Surrogate-model predictions

{"compound": "monoclinic HfO2", "system": "single H interstitial as a nearest neighbour of Te occupying one O site", "method": "ML-predicted HSE06", "defect-pair binding energy for Te_O(0) + H_i(-1) → Te_O–H_i(-1) [eV]": 0.54}